Surrogate-model predictions

Calculations on the Mg_Al-Sr_Al pair in theta-Al2O3 (C2/m) with estimated HSE06 yield an energy released by the reaction Mg_Al(-1) + Sr_Al(+1) → Mg_Al–Sr_Al(0) of 0.84 eV. Calculations on a complex of a single Ti atom replacing Zn and the Co interstitial at nearest-neighbour separation in wurtzite ZnO with ML-HSE06 yield a binding energy (Fermi level at the valence band's top) of -1.96 eV. With ML-predicted HSE06, we obtain for a nearest-neighbor pair of a Li_i interstitial and Br at a Ge site in germanium a pair binding energy for a Fermi level at mid-gap of 0.23 eV. Calculations on a complex of a La atom occupying a Ga site and Mn replacing a Ga atom in wurtzite GaN (P63mc) with ML-predicted HSE06 yield a binding energy of the pair in charge state 0 of 0.38 eV. With surrogate HSE06, we obtain for an interstitial Li atom as a nearest neighbour of Sb occupying one Si site in α-quartz SiO2 a binding energy (positive if they attract) (Sb_Si(+1) + Li_i(+1) → Sb_Si–Li_i(+2)) of -1.1 eV. Calculations on the Ba_La-Cd_Al pair in rhombohedral LaAlO3 with ML-estimated HSE06 yield a binding energy of the 0 complex of 0.36 eV. With ML-predicted HSE06, we obtain for the nearest-neighbour pair of an interstitial Na atom and Bi at a site normally held by Si in diamond cubic Si (Fd-3m) a stabilization energy of the pair in Bi_Si(0) + Na_i(+1) → Bi_Si–Na_i(+1) of -0.02 eV. With ML-estimated HSE06, we obtain for substitutional B on the Ga sublattice paired with substitutional Cl on the P sublattice in zinc-blende GaP a binding energy at E_F = mid-gap of 0.32 eV. With estimated HSE06, we obtain for Br on S's site next to F on S's site in bulk 2H-MoS2 an association energy for Br_S(+1) + F_S(+1) → Br_S–F_S(+2) of -0.25 eV. With estimated HSE06, we obtain for Pd on Si's site next to interstitial F in 4H-SiC a binding energy (positive if they attract) (Fermi level at the conduction band's bottom) of -0.48 eV. With ML-HSE06, we obtain for Al on Ga's site next to F on Sb's site in zinc-blende GaSb a binding energy (Fermi level at mid-gap) of 0.55 eV. Calculations on C on the La sublattice directly beside one C atom in place of a host O atom in hexagonal La2O3 with ML-HSE06 yield a binding energy in the neutral charge state of 4.37 eV. With estimated HSE06, we obtain for the C_W-Si_W complex in 2H-WSe2 a binding energy in the neutral charge state of 0.35 eV. Calculations on the first-neighbour pair formed by the Si-on-O substitution and Nb on the Zn sublattice in crystalline InGaZnO4, with Ga and Zn ordered in rows with ML-HSE06 yield a fixed-charge binding energy (q = +7) of -2.57 eV. With estimated HSE06, we obtain for a nearest-neighbor pair of a hydrogen atom at an interstitial site and phosphorus at a gallium site in CuAu-type InGaAs2 (an ordered alloy) an energy released by the reaction P_Ga(0) + H_i(+1) → P_Ga–H_i(+1) of 0.97 eV. Calculations on substitutional P on the O site with the Li interstitial as its nearest neighbour in zircon, ZrSiO4 with ML-predicted HSE06 yield a binding energy (attraction positive) for P_O(+1) + Li_i(+1) → P_O–Li_i(+2) of 0.13 eV.